Machine-learning estimates, not calculations

When Mg_Hf–W_Hf in o-hafnia (space group Pca21) is calculated with ML-predicted HSE06 (remark: shallow levels aren't counted), the transition level above valence band (+3/+2) is 0.41 eV.